A fitted model's guesses for known or invented materials (not simulated directly):

According to ML-DFT-r2SCAN, P2Te2O9 (Cc) has a Pugh ratio (K/G) of 1.40. According to ML-r2SCAN+U+rVV10 shifted to the HSE06 gap, Tl2RhCl5 (Cm) has an estimated absorption threshold measured from the band-gap energy of 0.327 eV. At the ML-DFT-r2SCAN level, Ag2SnF6 (P21/c) shows a band gap pressure coefficient of -63 meV/GPa. At the ML-DFT-r2SCAN level, Al15Fe12Ge4Au9 (I422) shows an rms electron group velocity at EF of 2.89 ×10⁵ m/s. According to ML-r2SCAN+rVV10, a film of Ti(0001) on Ta2O5(110) (B-type pentoxide type) (remark: this method failed a lab check) has a Young–Dupré contact angle of 78 deg. According to ML-DFT-r2SCAN, PtPdIr4V2 (P3m1) has an interband ε2 at 2 eV of 44.8. At the ML-r2SCAN+rVV10 level, a film of K(110) on MgWO4(−111) (wolframite type) (remark: this method failed a lab check) shows a Young–Dupré contact angle of 2 deg. At the ML-r2SCAN+U shifted to the HSE06 gap level, MoFeF6 (P2/c) shows a refractive index for 589 nm light polarised parallel to the c-axis of 1.72. At the ML-DFT-r2SCAN level, GeAg2O6 (Cc) shows a hole-polaron binding energy Eb of 91 meV. According to ML-DFT-r2SCAN, Ti3Ta2Mo (P-1) has a λ × ρ0 of 11.8 ×10⁻¹⁶ Ω m². According to ML-r2SCAN+rVV10, Bi22Mg3Sr8Ba12Sb12 (Cm) has a cohesive energy of 3.30 eV per atom. At the ML-DFT-r2SCAN level, GaAu3Co12 (P4/mmm) shows an interband ε2 at 2 eV of 18.9. At the ML-DFT-r2SCAN level, ordered Mg0.8Zn0.2S (Pmc21) shows a max. energy harvesting FoM of 2.99 GPa. According to ML-DFT-r2SCAN, ZnPt4La2Ge3 (P-4m2) has a lowest plasmon excitation energy of 14.0 eV. At the ML-DFT-r2SCAN level, TaNbO5 (C2/c) shows a mh* along c of 1.19 mₑ. According to ML-r2SCAN with spin–orbit coupling, Hg3RbF7 (C2/m) has an energy separation of the spin-split valence bands of 0.00 meV.